Surrogate-model predictions

Ce(111) on Nb-ended Nb2AlC(0001) (211 MAX structure) / ML-estimated r2SCAN+rVV10 (remark: this method has passed no lab check, and failed one on pairs that react) / work of interfacial separation per unit area 3.4 J/m^2